Machine-learning estimates, not calculations

An interstitial Fe atom paired with an interstitial Cr atom (Fe<sub>i</sub>–Cr<sub>i</sub>) in c-silicon was studied in ML-HSE, where its binding energy (positive if they attract) (Cr_i(+1) + Fe_i(+1) → Cr_i–Fe_i(+2)) equals 0.14 eV.
Within ML-estimated HSE, an interstitial Li atom paired with a La substitutional on Ga (Li<sub>i</sub>–La<sub>Ga</sub>) in cubic gallium arsenide is found to have a binding energy (positive if they attract) (La_Ga(0) + Li_i(+1) → La_Ga–Li_i(+1)) of 0.16 eV.
Within ML-estimated HSE, a Ti substitutional on Hf paired with a Ta substitutional on Hf (Ti<sub>Hf</sub>–Ta<sub>Hf</sub>) in polar orthorhombic hafnium oxide (space group Pca2<sub>1</sub>) is found to have a binding energy (positive if they attract) (between neutral defects) of 1.26 eV.
A Ga substitutional on Al paired with a Fe substitutional on Al (Ga<sub>Al</sub>–Fe<sub>Al</sub>) in α-alumina (space group R-3c) was studied in surrogate HSE, where its binding energy (positive if they attract) (Fe_Al(+2) + Ga_Al(0) → Fe_Al–Ga_Al(+2)) equals -0.02 eV.